Estimates, from a fitted model

For each compound: ML-estimated E_g [eV]; ML-estimated static dielectric constant; ML-estimated thermal conductivity [W/(m K)]; ML-estimated modulus of rigidity [GPa]; ML-estimated highest phonon frequency [cm^-1]
CdAl8Te13 | 2.08 9.9 1.47 15.8 380
La3InGe0.495Sn0.005S7 | 2.56 17.0 0.95 27.3 400
Fe2.67Mg0.33Si2O8 | 2.33 12.3 5.9 74 990
Ga1.2Sb0.8Se0.15 | 0.67 17.5 4.69 30.6 250
tetragonal PrBr0.2I0.8O (space group P4/nmm, no. 129) | 4.46 12.7 2.19 23.5 480
Lu0.36Yb0.64VO4 | 3.66 11.5 4.36 56 930
SiAs0.08P1.92Se6 | 2.09 9.3 1.53 8.4 600
Ba2In6O11 | 2.88 16.0 3.62 57 660